La₄GeCu₃ in Pmm2
functional: ML-r²SCAN
bulk modulus: 53 GPa

amorphous Sb19Te52Se29
functional: an ML model of a learned potential
density: 5.6 g/cm³

Sb(HF₂)F₄ in C2/m, H-site O, in the growth that favours it most
functional: ML-r2SCAN with HSE06 band edges
remark: further charges may be stable
formation energy with Fermi level in mid gap: 1.8 eV

ML ZrS₃/Pt(111)
functional: ML-r2SCAN+rVV10
unrelaxed work of separation: 1.4 J/m²

CaBr₂ in Pnma
functional: ML-r2SCAN+rVV10
remark: without LO-TO splitting
highest zone-center phonon frequency: 224 cm-1

HfSiS(001)/Cu₂S(101) contact
functional: ML-r2SCAN+rVV10 with HSE06 band edges
remark: this method failed a lab check
electron barrier: 0.8 eV

Ba₂BiInS₅ in Cmc2₁, Bi-site Pb
functional: ML-HSE06
remark: further charges may be stable
transition level above valence band (+1/0): 0.5 eV

Rb₃Sr₂MgScCl₁₂ in C222₁
functional: ML-r2SCAN and r2SCAN+rVV10
static dielectric constant: 7